Estimates, from a fitted model

Each compound, then its ML-estimated bandgap [eV]
Ag2MgSn0.2Ge0.8Te4 = 0.99
vanadium copper oxide V6Cu3O19 = 1.85
lithium silver sulfide LiAgS = 1.82
Pr3Ge2SeN5 = 2.36
Br2SW2 = 1.74
CuClF = 2.60
samarium praseodymium nitride Sm0.3Pr0.7N = 1.22
CaAg2SiO4 (I-42m) = 2.69
KGe2P3 (C2/c) = 1.44
potassium praseodymium zinc arsenide KPrZn10As8 = 0.68
Y2Hf2BaO7F2 = 5.45
Al0.64CuGa0.36Se2 = 2.17
Sr1.8Ba0.2TiSi2O8 = 4.56
K2.4Ag0.6PS4 = 2.87
RbFe(SO3)2 (P63mc) = 3.39
beryllium tin phosphide BeSnP2 = 1.63
RbFe3P3O11 = 2.25
lithium niobium phosphide Li7NbP4 = 1.86
KNd0.85Pr0.15GeTe4 = 1.09
Cl4H19Rb0.57Cs18.43Hg7Si4Se19 = 2.59
molybdenum tungsten oxide Mo0.97W0.03O3 = 2.89
lanthanum gallium aluminum oxide LaGa0.75Al0.25O3 = 4.76
Eu0.9Ba0.1Cu2GeSe4 (Ama2) = 1.83
Gd1.27Sb0.73Te1.7Se1.3 = 0.41